Surrogate-model predictions

Crystal	Symmetry	System	Method	Result
hexagonal La2O3	-	vacancy-assisted Cl on O sites (with V_O) carrying total charge +1	ML-r2SCAN	long-range migration barrier 2.63 eV
Si	Fd-3m	Si-site Ru with an adjacent Si vacancy [-1], diamond-cubic	ML-estimated r2SCAN	migration barrier 1.43 eV
GaP	F-43m	interstitial Sb diffusion, zinc-blende, charge +1	surrogate r2SCAN	diffusion barrier 0.95 eV
HfO2	P21/c	S_O–V_O complex in charge state -2, monoclinic	ML-r2SCAN	rate-limiting migration barrier 3.36 eV